Surrogate-model predictions

estimated HSE06 gives interstitial Cu next to Al substituting for Hf in monoclinic HfO2 (remark: shallow levels aren't counted) a transition level above valence band (+2/+1) of 0.81 eV.
ML-estimated HSE06 gives the nearest-neighbour configuration of one Ag atom in place of a host Ga atom and C at a site normally held by O in β-Ga2O3 (remark: shallow levels aren't counted) a transition level above valence band (+4/+2) of 2 eV.
ML-HSE06 predicts that Cl at a site normally held by O paired with one Mo atom in place of a host Al atom at nearest-neighbour distance in alpha-Al2O3 [R-3c] (remark: shallow levels aren't counted) has a +1/0 level relative to the VBM of 5.53 eV.
ML-estimated HSE06 gives a nearest-neighbor pair of interstitial Be and La replacing a Ga atom in wurtzite GaN (remark: shallow levels aren't counted) a +1/0 level, VBM-referenced of 3.19 eV.